compound & space group & system & theory & remark & result \\
\hline
manganese molybdenum oxide Mn3MoO6 & R-3, rhombohedral & - & ML-HSE06 & - & optical dielectric constant 5.99 \\
Fm-3m NdSe(100) on R-3c LaAlO3(11-20) & - & - & ML-r²SCAN+rVV10 & this method failed a lab check & work of separation 1.03 J/m2 \\
non-crystalline Nb0.79Al0.17B0.04O2.29 & - & - & ML-r²SCAN+rVV10 & a learned potential made the glass & ΔE_form -2.87 eV atom⁻¹ \\
potassium lanthanum gold oxide KLa2AuO4 & P-3m1, trigonal & neutral oxygen monovacancy (V(O)), in the oxygen-rich limit & ML-r2SCAN & - & ΔEf 4.55 eV \\
Y2Sb2Pd6O15 & Cm, monoclinic & - & ML-r2SCAN & - & predicted bandgap 0.07 eV \\
CsZnScSe2S & Cmcm, orthorhombic & sulfur interstitial migration, path: the easiest & ML-r²SCAN+rVV10 on a learned potential's paths & - & E_mig 0.55 eV \\
amorphous Mn17Ge14Se69 & - & - & ML-r2SCAN & a learned potential made the glass & static relative permittivity εr 10.4 \\
strontium platinum silicide SrPt3Si & P4mm, tetragonal & - & ML-r2SCAN & - & electrical resistivity at 300 K 9.0 uOhm cm \\
silver cadmium aluminum selenide AgCd2AlSe4 & I-42m, tetragonal & arsenic-for-selenium substitution (As(Se)) & an ML model of the study of a defect (r²SCAN+rVV10, against HSE06's band edges, with one trapped carrier's self-interaction removed) & further charges may be stable & E_f(defect) at EF = (EV + EC)/2 for the most favorable chemical potentials 1.26 eV \\
lithium palladium hydride Li2PdH3 & Cmcm, orthorhombic & - & ML-r2SCAN & - & ωp 4.64 eV \\
RhTe2/1L phosphorene & - & - & ML-r²SCAN+rVV10 & - & rigid work of separation 0.34 J/m2 \\
tantalum cobalt silicide Ta4Co4Si7 & P-4, tetragonal & - & ML-r2SCAN & without LO-TO splitting & highest phonon wavenumber at q = 0 (without LO–TO splitting) 474 cm-1 \\
Rb2NbSCl5 & I4mm, tetragonal & - & ML-r²SCAN+rVV10 & - & effective mass of electrons 1.94 m0 \\
PuMn7Si7Te2Se21 & P-4m2, tetragonal & absolute temperature 300 K & ML-r²SCAN+rVV10 & - & κL (isotopically pure) 1.27 W m-1 K-1 \\
GdTiSbO6 & P312, trigonal & - & ML-r²SCAN+U+rVV10 & - & modulus of rigidity 71 GPa \\
NaAl(CO3)2(01-12) & R-3, rhombohedral & - & an ML model of the study of adsorption in HSE06 (starting from r²SCAN's structures) & - & HSE06 adsorption energy of N 3.15 eV \\
IrAs3O9(001) & C2/c, monoclinic & from the bulk band edges & ML-r²SCAN+U & - & VBM depth below vacuum 6.51 eV \\
La2TbTiMo3RhO18 & Cm & - & ML-HSE06 & 4f levels left out & predicted bandgap 2.37 eV \\
Mg3SbP & R3m, rhombohedral & - & ML-r²SCAN+rVV10 & - & ΔHf -0.61 eV atom⁻¹ \\
GeAsSe(001) (Pnna) covered by PbTe(100) (Fm-3m), lattice match 2 & - & - & ML-r²SCAN+rVV10 with HSE06 band edges & - & band offset VBM(film) − VBM(substrate) 1.32 eV \\
MgBr2(0001) (P-3m1) covered by W(110) (Im-3m) & - & - & ML-r²SCAN+rVV10 & this method failed a lab check & work of separation 0.31 J/m2 \\
non-crystalline Al0.49Hf0.32Ti0.19O1.755 & - & - & ML-r2SCAN & a learned potential made the glass & static relative permittivity εr 15.1 \\
Ti5Fe4Ir & P4/mmm & neutral Ir vacancy, Ir-rich & ML-r2SCAN & - & ΔEf 2.21 eV \\
Ni-Pd-Zn compound Ni2PdZn & Pbca, orthorhombic & - & ML-r2SCAN & - & ωp 4.43 eV \\
interface of CdxMg1−xTe (x = 0.625) with Hg0.375Mg0.625S0.0625Te0.9375 (substrate: In0.3125Ga0.6875Sb(001)) & - & - & ML-HSE06 + spin-orbit coupling & this method failed a lab check & band offset VBM(first layer) − VBM(second layer) 0.00 eV \\
non-crystalline Ge0.44Zr0.33Ga0.23O1.885 & - & - & ML-r2SCAN & a learned potential made the glass & static relative permittivity εr 12.4 \\
Hf2Ni3As3 & Pnma & - & ML-r2SCAN & - & modulus of rigidity 66 GPa \\
zinc indium chloride ZnInCl3 & C2/m, monoclinic & - & ML-HSE06 & - & predicted bandgap 3.91 eV \\
Lu4Si2O7Se3 & I4_1/amd, tetragonal & selenium monovacancy (V(Se)) & ML-DD-RSH-CAM & further charges may be stable & (0/+1) charge transition level above the VBM 3.41 eV \\
a-SiO2 with a crystalline HfMoC2 overlayer & - & - & ML-r2SCAN & a learned potential made the glass; this method failed a lab check & effective work function of the metal on the dielectric 3.94 eV \\
Zn3Fe2(TeO3)6 & P2_1/c, monoclinic & - & ML-HSE06 & - & predicted bandgap 3.51 eV \\
KRbCu2Rh4O8 & P-1, triclinic & - & ML-r²SCAN+U & - & bulk elastic modulus 118 GPa \\